Approximate values: calculated results with some random noise added.

The table lists the approximate DFT-r2SCAN migration barrier (in all three dimensions) for interstitial Zn (Znᵢ) diffusion in cuprite Cu₂O (Pn3̄m, #224, +2 charge state) (remark: In r2SCAN a form with the displaced host atom further from the guest, or the host further rearranged, lies up to 0.1 eV below the lowest compact form; The lowest form's or the saddle's largest moves, in the smaller cell and then in HSE06, add up to over 0.8 Å, so HSE06's value is less sure) as 0.11 eV.
Turning to the cubic RbBr(100)/monoclinic La₂SiO₅(101̄) heterojunction, the approximate r²SCAN+rVV10 with HSE06 band edges conduction offset (film less substrate) amounts to -0.75 eV.
The transition level below conduction band (0/-1) that approximate PBE0 assigns to N-site O next to N-site C in h-BN (remark: at or just beyond a band edge in HSE06) is about 0.69 eV.
The predicted electron barrier from the lower sheet into the upper for monolayer Mo₀.₂₅W₀.₇₅S₂ stacked on monolayer PtS₂, using approximate r²SCAN+rVV10 with HSE06 band edges, is 0.04 eV.
Note that the approximate DFT-HSE06 transition level below conduction band (+1/0) for Zr-site Ga in monoclinic ZrO₂ (remark: the host may rearrange around Ga_Zr(+1)) is about 4.15 eV.
Estimated binding energy (positive if they attract) (between neutral defects) for a substitutional Sb impurity next to a substitutional Ga impurity in Ge (approximate DFT-HSE06): about 1.11 eV.
For the migration barrier (in all three dimensions) of interstitial Sn (Snᵢ) diffusion in corundum Al₂O₃ (R3̄c, #167, neutral) (remark: In r2SCAN a form with the displaced host atom further from the guest, or the host further rearranged, lies up to 0.4 eV below the lowest compact form), approximate DFT-r2SCAN yields about 2.47 eV.
Turning to the NaTaO₃–KNbO₃ heterointerface, pseudomorphic on KNbO₃(001) (remark: this method failed a lab check: barrier for electrons), the approximate dielectric-dependent hybrid + spin-orbit coupling electron barrier from the first layer into the second amounts to -0.9 eV.
Going by approximate DFT-r2SCAN, the energy relative to the main interface site (in place of Ge, in the first atomic layer of Si0.5Ge0.5) for Si₀.₅Ge₀.₅ on Ge(001) with a substitutional Tl impurity (Ge or Si site) at the interface (impurity sheet density 1.55×10¹⁴ cm⁻²) (remark: the alloy is an ordered stand-in) should be 0.13 eV.
Turning to O-site S next to Ga-site Li in beta-Ga₂O₃ (C2/m, #12), the approximate DFT-HSE06 binding energy (positive if they attract) (between neutral defects) amounts to 2.4 eV.
For interstitial Ru (Ruᵢ) diffusion in hexagonal BN (P6₃/mmc, #194, +1 charge state, unpaired electrons: 1) (remark: If the spin changes on the way, to 3 unpaired electrons, the barrier in r2SCAN could be as low as 1.15 eV; If the spin changes on the way, to 3 unpaired electrons, the barrier in HSE06 could be as low as 1.23 eV), the migration barrier (within the (0 0 1) plane) expected from approximate DFT-r2SCAN is 1.47 eV.
We report the approximate HSE06 + spin-orbit coupling hole barrier from the first layer into the second for the Zn₀.₈₇₅Cd₀.₁₂₅Se₀.₆₈₇₅Te₀.₃₁₂₅–Hg₀.₆₈₇₅Zn₀.₃₁₂₅S₀.₈₇₅Te₀.₁₂₅ heterointerface, pseudomorphic on InP(110) as about 0.28 eV.
